At the ML model of the study of adsorption in HSE06 (starting from r2SCAN's structures) level, the monoclinic BiRh5Se8 (101) surface in P2/m, monoclinic shows a ΔE_ads(COOH) at the HSE06 level of -0.75 eV. At the ML model of a dielectric-dependent hybrid + spin-orbit coupling level, the SrSnO3/Sr0.5Ca0.5Sn0.25Ti0.75O3 interface, (001) orientation, at the in-plane lattice constant of SrHf0.75Ti0.25O3 (remark: this method failed a lab check) shows a valence band offset Ev(SrSnO3) − Ev(Sr0.5Ca0.5Sn0.25Ti0.75O3) of -0.68 eV. At the ML-HSE level, monoclinic Na7CN2 in C2/m, monoclinic shows an estimated band gap Eg of 0.00 eV. According to ML-r²SCAN, phosphorus dissolved at low concentration in tetragonal Ac in I4/mmm, tetragonal has a heat of solution with respect to the pure elemental solute of -1.99 eV. According to ML-r2SCAN+U+rVV10, V4Cr3Ni3Cl18 in P63/mmc has an electron effective mass of 14.5 m_e. According to ML-DD-RSH-CAM, a Br self-interstitial in orthorhombic CdK2Br4 in Cmmm, orthorhombic (remark: further charges may be stable) has an acceptor ionization energy (0/-) of 3.23 eV. According to ML-r2SCAN+rVV10, cubic CoSi(100) on tetragonal Sr2ZnN2(001) (remark: this method failed a lab check) has a work of separation per unit area of 1.49 J m⁻². According to ML-r²SCAN, cubic Au3Ba4Si20 in Pm-3n, cubic has a shear modulus of elasticity of 44.1 GPa. At the ML-r2SCAN with HSE06 band edges level, a Mg antisite on the Cd site in orthorhombic ordered Cd0.5Mg0.5S in Pmc21, orthorhombic (in the growth that favours it most) (remark: further charges may be stable) shows an E_form (EF at midgap) of 0.00 eV. According to ML-HSE06 + spin-orbit coupling, the InP/MgSe0.875S0.125 interface, (001) orientation, at the in-plane lattice constant of InP (remark: this method failed a lab check) has a conduction band offset Ec(MgS0.125Se0.875) − Ec(InP) of 0.80 eV. At the ML-r²SCAN level, trigonal Ir4AgIn14Y8 in P-3m1, trigonal shows a plasma frequency of 2.57 eV. At the ML-r²SCAN level, rhombohedral PbZrB2O6 in R-3, rhombohedral shows an estimated band gap Eg of 4.53 eV. According to ML-r2SCAN+U, triclinic CuMn2Sr3O8 in P-1, triclinic has an incompressibility of 127 GPa. According to ML-GGA-PBEsol, rhombohedral TaSmSb4S5 in R-3m, rhombohedral has a shear modulus of elasticity of 15.1 GPa. According to ML-r2SCAN+rVV10 with HSE06 band edges, an orthorhombic SrSn(111) contact to tetragonal Ba3In2O6(001) (remark: this method failed a lab check) has a Schottky barrier height for electrons of -0.37 eV. According to ML-HSE06 + spin-orbit coupling, the Al0.5In0.5P/Ga0.6875Al0.3125As interface, (001) orientation, at the in-plane lattice constant of InP (remark: this method failed a lab check) has a valence band offset Ev(In0.5Al0.5P) − Ev(Al0.3125Ga0.6875As) of -0.56 eV. According to ML-r²SCAN, trigonal La2Na5N in P-3m1, trigonal has a resistivity ρ at 300 K of 15.6 μΩ cm. According to ML-r²SCAN, tetragonal La2PbTe2 in I4/mmm, tetragonal has an estimated band gap Eg of 0.00 eV. At the ML-r2SCAN with HSE06's shift level, amorphous La31Ge26Se43 (remark: a learned potential made the glass; this method failed a lab check) shows an estimated Tauc gap energy ET of 1.80 eV. At the ML-r²SCAN level, rhombohedral Co8MoZr3 in R3m, rhombohedral shows an estimated band gap Eg of 0.00 eV. At the ML-HSE level, monoclinic UMgTl2Se4 in P2/m, monoclinic shows an estimated band gap Eg of 1.56 eV. At the ML-r²SCAN level, the orthorhombic Os2RuO6 (310) surface in Pbcn, orthorhombic shows a WF of 5.29 eV. According to ML-r²SCAN, Co and Y on each other's sites in Y3Co2Ni7 in R-3m (charge: 0) has a total energy change on exchanging the positions of two nearby atoms of 1.75 eV. According to ML-r2SCAN+U, the Mg–Zn antisite pair in cubic ZnMg6O8 in Fm-3m, cubic (charge: 0) has a total energy change on exchanging the positions of two nearby atoms of 0.29 eV. According to ML-r2SCAN with HSE06 band edges, the BaGe/Si(001) interface, with segregated Ge (remark: this method failed a lab check) has a Schottky barrier height for electrons of 0.37 eV. At the ML-r2SCAN+rVV10 level, monolayer ZrNCl on an AuAl2(111) electrode shows a work of adhesion W_adh for rigid separation of 0.36 J m⁻². At the ML-HSE level, tetragonal InHg2AgS4 in I-42m, tetragonal (remark: without LO-TO splitting) shows a highest-frequency Γ mode without LO–TO splitting of 313 cm-1. At the ML-r2SCAN with HSE06's shift level, amorphous Ni73Si27 oxide (remark: a learned potential made the glass; this method failed a lab check) shows an estimated Tauc gap energy ET of 4.40 eV. At the ML-r²SCAN level, the ZrVSi/AlGaN2(000-1) interface shows a specific interface energy γi of 0.38 J m⁻². At the ML-DD-RSH-CAM level, S-site Br in orthorhombic Pd3Rb2S4 in Fmmm, orthorhombic (remark: further charges may be stable) shows an ε(+/0) − Ev of 1.57 eV. At the ML-GGA-PBEsol level, the hexagonal Be4ZrNb (10-12) surface in P6/mmm, hexagonal shows a WF of 4.14 eV. At the ML-r2SCAN+rVV10 level, rhombohedral Bi15Sn10Sc3Y2 in R-3m, rhombohedral shows a formation energy of -0.23 eV atom⁻¹.